Estimates, from a fitted model

For each compound: ML-estimated high-frequency permittivity; ML-estimated Young modulus [gigapascals]; ML-estimated band gap [electron volts]; ML-estimated volume per atom [Å³]; ML-estimated highest phonon frequency ω_max [meV]
thallium gallium oxide TlGaO₂ 4.57 72 3.16 15.92 85.2
lead tin telluride Pb₀.₃₆Sn₀.₆₄Te 42.6 63 0.09 32.1 4.74
Cs2Zn0.6Cu0.4S2O8 2.48 38 3.04 17.03 156
lithium indium nitride Li₆InN₃ 4.82 140 2.37 10.31 81.6
MnAgF3 2.53 59 4.64 13.44 53.4
hafnium zirconium fluoride Hf₀.₈₅Zr₀.₁₅F₄ 2.35 120 8.55 12.55 81.2
SrLa0.9In0.1GaO4 3.97 150 4.75 13.82 86.2
niobium bromide Nb₃Br₇ 7.0 39 0.51 25.6 38.5
TbCl₀.₀₄I₂.₉₆ 4.41 21 3.27 41.8 21.7
barium zinc fluoride Ba₀.₇₅Zn₀.₂₅F₂ 2.28 71 8.16 16.27 54.9
KSmSiSe4 5.4 34 2.60 28.3 51.2
GdClTe 7.5 64 1.71 27.8 28.2
RbI₀.₉₄Cl₀.₀₆ 2.60 13 5.90 48.3 11.1
iron copper scandium sulfide Fe₀.₆Cu₀.₄Sc₂S₄ 7.3 90 1.16 20.0 48.3
sodium indium oxide Na₃InO₃ 2.88 70 3.15 14.89 73.2
Ti₂B₂O₇ (No. 227) 4.49 240 3.45 9.86 153
Ge1.22La0.525Ce0.225Se3.04 8.2 52 1.47 26.1 34.4
K2NaAlO3 2.50 60 4.65 15.70 93.0
AlAs₀.₉₇O₀.₀₃ 8.2 100 2.12 22.4 49.6
ZnAlPTe 7.6 90 2.24 23.9 51.1
B0.1Yb0.9F3 2.29 110 5.21 12.25 85.1
CoCl 4.46 38 2.46 18.67 36.4
ErGaP2 10.3 100 1.42 21.2 43.0
strontium lutetium zinc oxide Sr₂Lu₁₂Zn₂O₂₂ 3.83 180 5.14 13.46 86.7
cadmium chromium telluride CdCr₂Te₄ 10.4 56 0.68 27.4 30.0
Cl₂O₃ 3.24 20 3.66 17.39 128
RuPbBr₃Cl₄ 5.2 19 1.44 28.3 44.9
AgI₀.₉₃Cl₀.₀₇ 4.56 16 2.59 32.4 18.3
K3AsO3 2.68 34 4.28 19.59 84.7
cesium rhenium bromide CsRe₂Br₅ 4.10 17 1.97 32.0 32.1
rubidium mercury sulfide Rb₂HgS₂ 3.69 22 3.05 33.6 41.5
CsAlS2 3.55 25 4.70 29.9 64.4